Surrogate-model predictions

formula; theory; remark; work of separation [J/m²]
V3Sb(100) on top of BaSiF6(10-10); surrogate r²SCAN+rVV10; this method failed a lab check: work of separation; 0.6